# Estimates from a network trained on simulations

When Fe₃PoBr₄Cl₃ (space group Cm) is calculated with ML-r2SCAN+U+rVV10, the E(next same-spin CB) − E(lowest CB) is 0.04 eV. We ran ML-r2SCAN on VFeAs₃O₁₂ (space group P1̄) and found that its E(next same-spin CB) − E(lowest CB) is 0.09 eV. When RbFeICl₂ (space group P2₁/m) is calculated with ML-r2SCAN+U+rVV10, the E(next same-spin CB) − E(lowest CB) is 0.02 eV. We ran ML-r2SCAN+U on InCrCl₂F (space group P4/mmm) and found that its E(next same-spin CB) − E(lowest CB) is 0.90 eV. When CH₃CoAg₃O₇Sb₂ (space group P2₁/m) is calculated with ML-r2SCAN+rVV10, the E(next same-spin CB) − E(lowest CB) is 0.24 eV. When Y2Cu2O5 (space group I41/amd) is calculated with ML-r2SCAN, the E(next same-spin CB) − E(lowest CB) is 0.02 eV. We ran ML-r2SCAN+U on Bi₆NiTi₄O₁₈ (space group Fmm2) and found that its E(next same-spin CB) − E(lowest CB) is 0.19 eV. We ran ML-r2SCAN+rVV10 on RbOsH₂Br₈ (space group P1̄) and found that its E(next same-spin CB) − E(lowest CB) is 0.05 eV. We ran ML-r2SCAN+U+rVV10 on Cs₂NaVCl₆ (space group P1) and found that its E(next same-spin CB) − E(lowest CB) is 1.26 eV. When V₃SBr₄I₃ (space group Cm) is calculated with ML-r2SCAN+U+rVV10, the E(next same-spin CB) − E(lowest CB) is 0.04 eV. When CuBr₂ (space group P2₁/c) is calculated with ML-r2SCAN, the E(next same-spin CB) − E(lowest CB) is 0.00 eV. When MnPO₂At (space group P2₁/m) is calculated with ML-r2SCAN, the E(next same-spin CB) − E(lowest CB) is 0.03 eV. We ran ML-r2SCAN+rVV10 on BaMgMnO3 (space group Cmcm) and found that its E(next same-spin CB) − E(lowest CB) is 0.68 eV. When KYbV2O7 (space group P-1) is calculated with ML-r2SCAN, the E(next same-spin CB) − E(lowest CB) is 0.01 eV. When MnAs₄H₈Br₂ (space group P1) is calculated with ML-r2SCAN+rVV10, the E(next same-spin CB) − E(lowest CB) is 0.14 eV. We ran ML-r2SCAN+U+rVV10 on Cu₂NbO₄F (space group P2₁/c) and found that its E(next same-spin CB) − E(lowest CB) is 0.01 eV. When La₂NiGaS₆ (space group P2₁/c) is calculated with ML-r2SCAN+U, the E(next same-spin CB) − E(lowest CB) is 0.01 eV. When AlVZnWO₇ (space group C2/m) is calculated with ML-r2SCAN+U, the E(next same-spin CB) − E(lowest CB) is 0.13 eV. We ran ML-r2SCAN+rVV10 on TlGdGeS₄ (space group P1̄) and found that its E(next same-spin CB) − E(lowest CB) is 0.09 eV. When Ni(CrO)₂(PO₄)₂ (space group P2₁/c) is calculated with ML-r2SCAN+U, the E(next same-spin CB) − E(lowest CB) is 0.02 eV. When MnScMoO4 (space group I-4) is calculated with ML-r2SCAN+U, the E(next same-spin CB) − E(lowest CB) is 0.16 eV. When Cs2MnF6 (space group P42/mnm) is calculated with ML-r2SCAN+U, the E(next same-spin CB) − E(lowest CB) is 0.00 eV. We ran ML-r2SCAN+U on NiMnF₅ (space group P1̄) and found that its E(next same-spin CB) − E(lowest CB) is 0.87 eV. When Pb₂Mn₃(HVO₄)₂(VO₄)₂ (space group P2₁/c) is calculated with ML-r2SCAN+U, the E(next same-spin CB) − E(lowest CB) is 0.00 eV. When PbFe₃O(VO₄)₃ (space group P2₁/m) is calculated with ML-r2SCAN+U, the E(next same-spin CB) − E(lowest CB) is 0.00 eV. We ran ML-r2SCAN+U on SrLa₂ZnCr₂Ni₂O₁₄ (space group P1̄) and found that its E(next same-spin CB) − E(lowest CB) is 0.07 eV. We ran ML-r2SCAN on CaMgCuCO5 (space group I-42m) and found that its E(next same-spin CB) − E(lowest CB) is 3.59 eV. When Ni₅Cr₃O₁₂Cl (space group P6₃) is calculated with ML-r2SCAN+U, the E(next same-spin CB) − E(lowest CB) is 0.00 eV. When K3Rb2Nb2V3Ni5O20 (space group I41md) is calculated with ML-r2SCAN+U, the E(next same-spin CB) − E(lowest CB) is 0.01 eV. We ran ML-r2SCAN+U on Al₂CrO₅ (space group Cmcm) and found that its E(next same-spin CB) − E(lowest CB) is 0.01 eV. We ran ML-r2SCAN+U on Ni₈MnO₉ (space group P3̄1m) and found that its E(next same-spin CB) − E(lowest CB) is 0.14 eV. We ran ML-r2SCAN+U on RhMn₃Cr₂(PO₄)₆ (space group P1) and found that its E(next same-spin CB) − E(lowest CB) is 0.21 eV.